CuZn(110) bonded to AlF3(10−10)
functional: ML-r²SCAN+rVV10 with HSE06 band edges
Schottky barrier height for electrons: 2.4 eV